Task: estimate the ML-r²SCAN+rVV10 shifted to the HSE06 gap result for monoclinic KPb<sub>2</sub>F<sub>5</sub> in P2<sub>1</sub>/c.
Answer: Abbe number 35.2

Task: estimate the ML-r²SCAN shifted to the HSE06 gap result for monoclinic ZnGa<sub>2</sub>SiO<sub>6</sub> in C2/c.
Answer: Abbe number 49.1

Task: estimate the ML-r²SCAN+rVV10 shifted to the HSE06 gap result for orthorhombic RbSrI<sub>2</sub>Cl in Cmcm.
Answer: Abbe number 28.9

Q: What does ML-r²SCAN+U shifted to the HSE06 gap give for Fe3Cr4O10Cl2 in C2/m?
A: The Abbe number is 13.9.